Within ML-r²SCAN, BaZnAl2S5 (Pna2_1, orthorhombic) (at T = 300 K) is found to have a lattice thermal conductivity κl in the absence of isotopic disorder of 1.21 W/m-K.

Within an ML model of a dielectric-dependent hybrid+SOC, the BaHfxTi1−xO3 (x = 0.75)/BiInxLu1−xO3 (x = 0.25) heterojunction (substrate: Ba0.5Pb0.5TiO3(001)) (remark: this method failed a lab check) is found to have a valence band lineup (first layer measured from the second layer) of -1.31 eV.

The (01-18) surface of Dy4BS3 (R-3m, rhombohedral) was studied in ML-r²SCAN, where its work function Φ equals 2.86 eV.

Within ML-r²SCAN+rVV10, amorphous Y81Mg19 oxynitride with 46% N (remark: a learned potential made the glass) is found to have a tensile modulus of 105 GPa.

amorphous Ge18S45Se37 was studied in an ML model of a learned potential, where its density (d) equals 3.04 g/cm³.

Within ML-HSE, AcSbAl2Se6 (Pmc2_1, orthorhombic) is found to have a predicted band gap of 2.53 eV.

The (111) surface of Hf3Au (Pm-3n, cubic) was studied in ML-r²SCAN, where its work function Φ equals 3.57 eV.

Within ML-r²SCAN, Li2ScInS4 (I-42d) is found to have an electron effective mass of 1.35 m_e.

Within ML-r²SCAN+rVV10, Cu(111) on LiCl(001) (rock salt structure) (remark: this method failed a lab check) is found to have a work of separation (WoS) of 0.39 J/m^2.

The (110) surface of InBi (I4/m, tetragonal) was studied in ML-r²SCAN, where its C adsorption energy (r2SCAN) equals 4.55 eV.

amorphous Si77Y23 oxynitride with 7% N was studied in ML-r²SCAN (remark: a learned potential made the glass), where its energy of formation per atom equals -2.95 eV atom⁻¹.

thallium in molybdenum at 550 K was studied in ML-r²SCAN, where its Gibbs energy of GB segregation equals -1.37 eV.